Please note that all values here are machine-learned estimates of the indicated method's results, not actual calculations or measurements. Some random noise has been added.

For the binding energy E$_b$ (isolated defects minus complex) for neutral defects of a substitutional hafnium atom paired with a substitutional tin atom in silicon-I, estimated DFT-HSE06 yields 0.6 eV.
Within estimated DFT-HSE06, the E$_{bind}$ for neutral pair from neutral constituents (positive means attraction) for Be on Si's site next to Ta on Si's site in diamond cubic Si (Fd-3m) comes to about 1.7 eV.
The estimated DFT-HSE06 result for the binding energy E$_b$ (energy released on pairing) for neutral defects of a pair made of a substitutional molybdenum atom and an interstitial copper atom ($\mathrm{Mo_{Ge}}$–$\mathrm{Cu_{i}}$) in germanium is 2.3 eV.
With exchange and correlation described by estimated DFT-HSE06, the binding energy (positive if they attract) (between neutral defects) for the (C_{Ge}–Agᵢ) defect complex in diamond-cubic Ge (Fd3̄m) is -0.1 eV.
Checked the estimated DFT-HSE06 binding energy (positive if they attract) (between neutral defects) for Pt on Ge's site next to Ta on Si's site in zinc-blende SiGe (F-43m, an ordered alloy) and got about 1.8 eV.
Based on estimated DFT-HSE06, the pairing energy for neutral defects (energy cost of separating the pair) for a substitutional Fe atom paired with interstitial H in diamond-cubic Ge (Fd-3m, No. 227) is estimated at 2.23 eV.
Within estimated DFT-HSE06, the binding energy of the complex (neutral defects, positive means attraction) for Li on Ge's site next to interstitial Pd in zinc-blende SiGe (F-43m, an ordered alloy) comes to 3.3 eV.
Modelling Ag at an interstitial site trapped by a vacant site bordered by four Te in substitutional positions in α-Ge (remark: all defects neutral) with estimated DFT-HSE06, one finds that the incremental interstitial binding energy is 1.4 eV.
Checked the estimated DFT-HSE06 incremental binding energy (separate cluster and interstitial minus the combined complex, all neutral) for interstitial Ta trapped by the vacancy-dopant cluster SnV in diamond-cubic Ge (Fd-3m) and got 2.48 eV.
In the estimated DFT-HSE06 description of the Na_Si–H_i pair in Si, the E_bind for neutral defects (energy cost of separating the pair) is about 2.2 eV.
Applied to a pair made of a W-for-Ge substitution and a B-for-Ge substitution in zinc-blende SiGe (ordered alloy), estimated DFT-HSE06 gives the E_bind for neutral defects (positive means attraction) as 0.0 eV.
When interstitial molybdenum complexed with interstitial platinum in diamond cubic elemental silicon (Fd-3m, no. 227) is treated with estimated DFT-HSE06, the pair binding energy (neutral pair from neutral constituents, energy released on pairing) is about 1.2 eV.
This section concerns a Ru$_\text{i}$-C$_\text{Si}$ pair in zinc-blende Si$_{0.5}$Ge$_{0.5}$ (ordered arrangement of the alloy atoms), whose binding energy of the complex (energy released on pairing) for neutral defects in estimated DFT-HSE06 is about 0.0 eV.
The estimated DFT-HSE06 functional places the interstitial trapping energy for Ge containing interstitial Na attached to a vacancy with four Te on neighbouring lattice sites (remark: all defects neutral) at 0.5 eV.
Estimated DFT-HSE06 | the defect in Ge made by adding the Cu interstitial to a single Sn2V defect | sequential binding energy (energy with which the preformed neutral cluster holds one further neutral interstitial) | 2.5 eV
